Compound  Space group  System  Method  Remark  Result
F-43m BeS(100) on Fd-3m C(110), fit 2  -  -  ML-r²SCAN+rVV10 with HSE06 band edges  -  hole barrier from BeS into C -0.53 eV
KFeCo$_2$GeB$_3$As$_2$  I4/mmm, No. 139  -  ML-DFT-HSE06  -  predicted band gap 0.00 eV
a-Ta$_{0.6}$Sc$_{0.4}$O$_{1.72}$N$_{0.26}$  -  -  ML-DFT-r2SCAN  a learned potential made the glass  energy of formation (E$_{form}$) -2.82 eV/atom
K$_3$La$_2$TiV$_3$O$_{14}$  Pm, No. 6  La vacancy (Vac$_\text{La}$) diffusion, ion charge: -1, path: the easiest  ML-r²SCAN on a learned potential's paths  -  E$_m$ 2.18 eV
Nb$_3$Se$_4$ on an AlGaSb$_2$ (001) substrate  -  -  ML-DFT-r2SCAN  -  interface energy E$_{int}$ 0.65 J m-2
VAs$_7$Ir$_4$O$_{28}$  P2$_1$, No. 4  -  ML-DFT-r2SCAN  without LO-TO splitting  top zone-centre optical mode 970 cm^-1
TiW  P4/nmm, No. 129  (103) facet  ML-DFT-r2SCAN  -  E$_{vac}$ − E$_F$ 4.45 eV
film of Ag (001) on monazite-structured LaPO$_4$ (010)  -  -  ML-r²SCAN+rVV10  this method failed a lab check  separation work 0.51 J m-2